Approximate values from a learned model:

At the ML-r2SCAN level, a stack with a mixed oxide of aluminum (50%) and technetium (50%) between amorphous SiO2 and amorphous HfO2 (remark: a learned potential made the glass; this method failed a lab check; the HfO2 is largely crystalline) shows a threshold shift of -0.043 V.

At the ML-r2SCAN level, a stack with a mixed oxide of indium (50%) and bismuth (50%) between amorphous SiO2 and amorphous HfO2 (remark: a learned potential made the glass; this method failed a lab check; the HfO2 is largely crystalline) shows a threshold shift of -0.467 V.

According to ML-r2SCAN, amorphous SiO2/HfO2 with an oxide layer of 50% Dy and 50% Lu (remark: a learned potential made the glass; this method failed a lab check; the HfO2 is largely crystalline) has a threshold shift of -0.309 V.

At the ML-r2SCAN level, a stack with a mixed oxide of molybdenum (75%) and tantalum (25%) between amorphous SiO2 and amorphous HfO2 (remark: a learned potential made the glass; this method failed a lab check; the HfO2 is largely crystalline) shows a threshold shift of -0.265 V.